2L-BaSbSe2F by ML-r2SCAN+rVV10 (remark: this method failed a lab check) -> ideal work of separation 0.332 J m⁻²
Chevrel-phase Mo3Te4 by ML-DFT (r2SCAN) -> average linear thermal expansion coefficient at 300 K 10.3 ppm/K
CdPaCl6 [R-3] by ML-hybrid DFT (HSE06) -> predicted energy gap 2.92 eV
ZrCeC2 [P4/mmm], (100) surface by ML-DFT (r2SCAN) -> γ_surf 1.28 J m⁻²
Sn3PdLa [#65] by ML-DFT (r2SCAN) -> formation enthalpy -0.69 eV/atom
amorphous Ta51B22P20Co7 by ML-DFT (r2SCAN) (remark: a learned potential made the glass) -> material density 12.59 g/cc
ordered AlSb0.25As0.75 [#215], N_As, at the defect's most favorable μ limit by ML-r2SCAN+rVV10 with HSE06 band edges (remark: further charges may be stable) -> defect formation enthalpy with the Fermi energy at midgap 2.07 eV
MgNa2H4 [#139], Mg_i by ML-r2SCAN with HSE06 band edges (remark: further charges may be stable) -> (+/0) charge transition level above the VBM 3.41 eV
In10CdCs8(100) [#126] by ML-DFT (r2SCAN) -> ionization potential (IP) 2.19 eV
Ge11H12N4O3S [P-1] by ML-r2SCAN+rVV10 -> electron effective mass 1.63 m_0
RbNbS3 [P21/c] by ML-DFT (r2SCAN) -> predicted energy gap 1.26 eV
BaZrO3 (BZO) [#2], (001) slab by ML-DFT (r2SCAN) -> ionization potential (IP) 4.64 eV
Cmcm Ta3N5(001) with a P4/nmm NdOBr(001) overlayer by ML-r2SCAN+rVV10 with HSE06 band edges (remark: 4f levels left out) -> VBO (NdOBr − Ta3N5) -2.98 eV
GaSi5Sn5Sb [#164] by ML-DFT (r2SCAN) -> formation enthalpy 0.08 eV/atom
a-B0.48N0.42H0.1 (density 2.924 g/cm³) by ML-r2SCAN+rVV10 (remark: a learned potential made the glass) -> per-atom formation energy -0.74 eV/atom
Th3SnO8 [#121], Th_Sn, at the defect's most favorable μ limit by ML-r2SCAN with HSE06 band edges (remark: further charges may be stable) -> defect formation enthalpy with the Fermi energy at midgap 0.19 eV